compound  space group  functional  absorption of a small sphere in water (400 to 700 nm) [μm²/μm³]
tetragonal BiCu5Pd4  P4/mmm, no. 123  ML-r2SCAN  18.2
tetragonal Au5Mn3  P4/mmm, no. 123  ML-r2SCAN  18.9
orthorhombic B3MnNb  Cmcm, no. 63  ML-r2SCAN  13.0
orthorhombic AuBa2Zr3  Fmmm, no. 69  ML-r2SCAN  20.6